Approximate values: calculated results with some random noise added.

For β-Ag$_{2}$MoO$_{4}$(110) on a cubic CdTe(110) substrate, approximate r²SCAN+rVV10 with HSE06 band edges gives the valence band offset ΔE$_{v}$ (positive if lower in CdTe) as about -1.26 eV.
Q: What is the approximate r2SCAN impurity energy at the interface relative to the Ge interior for Zn replacing Ge or Si at the interface between Ge and the Si(001) substrate (at a coverage of 0.84 × 10¹⁴ atoms cm⁻²)? A: 0.21 eV.
In the case of vacancy-assisted diffusion of substitutional Y on Ti sites in anatase titanium dioxide (-5 charge state) (remark: The guest and the vacancy have formal charges of one sign, so they may repel, and be kept together only by the definition), the ΔE$_{m}$ ([0 1 0] direction) from approximate HSE06 is 1.93 eV.
With the approximate r²SCAN+rVV10 with HSE06 band edges functional, the conduction band offset ΔE$_{c}$ (positive if lower in WSi$_{2}$N$_{4}$) for the 2D heterostructure PtSeTe/WSi$_{2}$N$_{4}$ works out to -0.39 eV.
According to approximate r2SCAN, the band offset shift (AlAs − GaAs) for B in place of Al or Ga at the interface of AlAs on GaAs(001) (0.78×10¹⁴ per cm²) equals -0.01 eV.
Based on approximate r²SCAN+rVV10 with HSE06 band edges, the p-type SBH for a perovskite Ti$_{3}$AlC(110)/orthorhombic AlInN$_{2}$(100) [wurtzite (11-20)] Schottky contact (remark: this method failed a lab check: a barrier's change between two metals on one substrate) is estimated at 2.6 eV.
Result for Te_As at the Al$_{0.5}$Ga$_{0.5}$As/GaAs(001) interface (at a coverage of 1.56 × 10¹⁴ atoms cm⁻²), approximate r2SCAN level, relative energy (substituting for As in atomic layer 3 of GaAs, vs. main interface site): 0.04 eV.
With the approximate r2SCAN functional, the free energy of solute segregation to grain boundaries for Ti in Pt at 500 K works out to 0.12 eV.
System: interstitial O next to interstitial O in monoclinic HfO2 (P21/c) (remark: O_i–O_i(0) is lower with its parts further apart); functional: approximate HSE06; (0/2-) level relative to the valence band maximum: about 2.6 eV.
Entry for vacancy-assisted diffusion of substitutional Cu on Ta sites in WC-type tantalum nitride (remark: 2 of the search's elastic bands or relaxations gave no result, which could hide a lower path): approximate r2SCAN migration barrier within the (0 0 1) plane = about 2.60 eV.
The entry for the Mg$_\text{Al}$-Ti$_\text{Al}$ associate in α-aluminum oxide records the approximate r2SCAN (0/-) level relative to the valence band maximum as 4.30 eV.
The approximate r²SCAN+rVV10 with HSE06 band edges prediction for the conduction band offset ΔE$_{c}$ (positive if lower in CdS) of tetragonal Sr$_{2}$TiO$_{4}$(110) on a hexagonal CdS(11$\bar{2}$0) substrate is -0.20 eV.
Approximate HSE06 + spin-orbit coupling puts the valence band offset ΔE$_{v}$ (positive if lower in In$_{0.6875}$Al$_{0.3125}$As) for In$_{x}$Al$_{1-x}$As (x = 0.5)/In$_{x}$Al$_{1-x}$As (x = 0.6875), (001) orientation, at the in-plane lattice constant of InP at about -0.14 eV.
With the approximate r²SCAN+rVV10 with HSE06 band edges functional, the valence band offset ΔE$_{v}$ (positive if lower in Se) for P-31m SrSb2O6(10-12) on P3121 Se(10-10) works out to -2.75 eV.
The approximate r²SCAN+rVV10 with HSE06 band edges prediction for the valence band offset ΔE$_{v}$ (positive if lower in GeH) of GeH on antimonene (remark: this method failed a lab check: barrier for holes) is about 0.29 eV.
